Estimates for ideal, clean interfaces

{"compound": "film of kesterite Cu2ZnSnS4 (100) on orthorhombic KCuO2 (010)", "method": "ML-estimated r2SCAN+rVV10", "work of separation [J/m²]": 0.19}
{"compound": "F-43m BeSe(111)A on R-3m Sb2Te3(0001)", "method": "ML-estimated r2SCAN+rVV10", "work of separation [J/m²]": 0.3}
{"compound": "P-3m1 Ti2O(01-11) on C2/m Nb6C5(021)", "method": "ML-estimated r2SCAN+rVV10", "work of separation [J/m²]": 3.84}
{"compound": "film of tetragonal Cu2ZnSiTe4 (001) on orthorhombic BiInO3 (110)", "method": "ML-estimated r2SCAN+rVV10", "work of separation [J/m²]": 0.67}
{"compound": "film of TiSi2 (010) (Fddd) on antifluorite Li2O (111)", "method": "ML-estimated r2SCAN+rVV10", "remark": "this method failed a lab check: work of separation", "work of separation [J/m²]": 0.45}
{"compound": "Fm-3m Pd(110) on P-4m2 InGaSb2(100) [zincblende (110)]", "method": "ML-estimated r2SCAN+rVV10", "remark": "this method failed a lab check: work of separation", "work of separation [J/m²]": 2.9}
{"compound": "film of tetragonal Hf5Te4 (110) on β′-TaRu (111)", "method": "ML-estimated r2SCAN+rVV10", "work of separation [J/m²]": 2.52}
{"compound": "Fm-3m YH2(111) on C2/c Cu6Sn5(001)", "method": "ML-estimated r2SCAN+rVV10", "work of separation [J/m²]": 1.72}
{"compound": "film of monoclinic MoO2 (010) on hexagonal Nb2GaC (0001)", "method": "ML-estimated r2SCAN+rVV10", "work of separation [J/m²]": 3.9}
{"compound": "film of cubic NiAl (111) on trigonal CaMg2Bi2 (0001)", "method": "ML-estimated r2SCAN+rVV10", "remark": "this method failed a lab check: work of separation", "work of separation [J/m²]": 2.12}
{"compound": "film of hexagonal LiPd (0001) on cubic ZnSe (110)", "method": "ML-estimated r2SCAN+rVV10", "remark": "this method failed a lab check: work of separation", "work of separation [J/m²]": 1.21}
{"compound": "film of tetragonal AlGaAs2 (100) [zincblende (110)] on monoclinic Cu2GeSe3 (010)", "method": "ML-estimated r2SCAN+rVV10", "work of separation [J/m²]": 1.64}
{"compound": "film of orthorhombic Ru5Si3 (010) on orthorhombic PdSi (101)", "method": "ML-estimated r2SCAN+rVV10", "work of separation [J/m²]": 3.33}
{"compound": "film of hexagonal Cd (0001) on rhombohedral SbI3 (0001)", "method": "ML-estimated r2SCAN+rVV10", "remark": "this method failed a lab check: work of separation", "work of separation [J/m²]": 0.35}
{"compound": "film of bcc K (100) on cubic YH2 (110)", "method": "ML-estimated r2SCAN+rVV10", "work of separation [J/m²]": 0.64}
{"compound": "CaSnO3 (001) covered by NiAl (110)", "method": "ML-estimated r2SCAN+rVV10", "remark": "this method failed a lab check: a work of adhesion's change between two substrates", "work of separation [J/m²]": 2.01}